ML estimates for materials that may not exist:

cubic CoAl2O4 (100) grown on yellow TlI (111) by ML-r2SCAN+rVV10 with HSE06 band edges → valence band offset of the film with respect to the substrate -1.26 eV